Surrogate-model predictions

{"formula": "film of cubic LaPt₂(100) on cubic calcium selenide (100)", "xc": "ML-predicted r²SCAN+rVV10", "remark": "this method failed a lab check: work of separation", "work of separation [J m-2]": 1}
{"formula": "film of tetragonal TiGa₃(112) on B1 lutetium nitride (100)", "xc": "ML-predicted r²SCAN+rVV10", "remark": "this method failed a lab check: work of separation", "work of separation [J m-2]": 1.3}
{"formula": "Fd-3m TiW(110) [bcc (110)] on I4/mmm Cs2HgO2(001)", "xc": "ML-predicted r²SCAN+rVV10", "remark": "this method failed a lab check: work of separation", "work of separation [J m-2]": 0.5}
{"formula": "film of orthorhombic FeAl₃Si₂(001) on C11b TaNi₂(001)", "xc": "ML-predicted r²SCAN+rVV10", "work of separation [J m-2]": 4.5}
{"formula": "film of body-centered cubic molybdenum(110) on orthorhombic cadmium diphosphide (100)", "xc": "ML-predicted r²SCAN+rVV10", "remark": "this method failed a lab check: work of separation", "work of separation [J m-2]": 2.2}
{"formula": "P-3m1 Ag2F(01-11) on Fm-3m Au(111)", "xc": "ML-predicted r²SCAN+rVV10", "work of separation [J m-2]": 1.6}
{"formula": "film of B2 SmRh(110) on MgCu2-type ZrW₂(110)", "xc": "ML-predicted r²SCAN+rVV10", "work of separation [J m-2]": 3.9}
{"formula": "film of CaF2-type nickel disilicide (110) on cubic boron arsenide (110)", "xc": "ML-predicted r²SCAN+rVV10", "remark": "this method failed a lab check: work of separation", "work of separation [J m-2]": 1.9}
{"formula": "Fm-3m Au(100) on I4/mmm Li2CN2(100)", "xc": "ML-predicted r²SCAN+rVV10", "remark": "this method failed a lab check: work of separation", "work of separation [J m-2]": 0.6}
{"formula": "I4/mcm Zr2Si(211) on Im-3m Nb(110)", "xc": "ML-predicted r²SCAN+rVV10", "work of separation [J m-2]": 4.1}
{"formula": "film of orthorhombic Ir₂Si(100) on monoclinic tantalum oxynitride (111)", "xc": "ML-predicted r²SCAN+rVV10", "remark": "this method failed a lab check: work of separation", "work of separation [J m-2]": 2}
{"formula": "film of hexagonal neodymium(0001) on MgCu2-type YPt₂(110)", "xc": "ML-predicted r²SCAN+rVV10", "work of separation [J m-2]": 3.1}
{"formula": "film of cubic LuNiSb(100) on tetragonal magnesium hydride (100)", "xc": "ML-predicted r²SCAN+rVV10", "work of separation [J m-2]": 1.3}
{"formula": "film of hexagonal Ta₄AlC₃(0001) on cubic lithium sulfide (111)", "xc": "ML-predicted r²SCAN+rVV10", "remark": "this method failed a lab check: work of separation", "work of separation [J m-2]": 0.8}
{"formula": "film of tetragonal CuBSe₂(101) on orthorhombic SrCaSi(001)", "xc": "ML-predicted r²SCAN+rVV10", "work of separation [J m-2]": 1.6}
{"formula": "P42/mnm Ti2N(110) on P63mc CdS(10-10)", "xc": "ML-predicted r²SCAN+rVV10", "remark": "this method failed a lab check: work of separation", "work of separation [J m-2]": 3}
{"formula": "film of B2 TbZn(100) on CrSi2-type niobium digermanide (0001)", "xc": "ML-predicted r²SCAN+rVV10", "work of separation [J m-2]": 3.2}
{"formula": "film of tetragonal NbRu(101) on hexagonal lanthanum(0001)", "xc": "ML-predicted r²SCAN+rVV10", "work of separation [J m-2]": 3.1}
{"formula": "film of full-Heusler Co₂MnAl(111) on cubic cobalt aluminide (110)", "xc": "ML-predicted r²SCAN+rVV10", "work of separation [J m-2]": 4.2}
{"formula": "film of monoclinic Pd₇Se₂(100) on L12 VRh₃(110)", "xc": "ML-predicted r²SCAN+rVV10", "work of separation [J m-2]": 3.7}
{"formula": "film of orthorhombic bismuth tantalate (010) on trigonal MgAl₂C₂(0001)", "xc": "ML-predicted r²SCAN+rVV10", "work of separation [J m-2]": 1.1}
{"formula": "film of hexagonal zinc(0001) on cubic strontium titanate (100)", "xc": "ML-predicted r²SCAN+rVV10", "remark": "this method failed a lab check: work of separation", "work of separation [J m-2]": 0.8}
{"formula": "film of cubic scandium dodecaboride (110) on body-centered cubic sodium(111)", "xc": "ML-predicted r²SCAN+rVV10", "work of separation [J m-2]": 1.7}
{"formula": "P63/mmc Tb(10-11) on P-3m1 MgCl2(0001)", "xc": "ML-predicted r²SCAN+rVV10", "remark": "this method failed a lab check: work of separation", "work of separation [J m-2]": 0.5}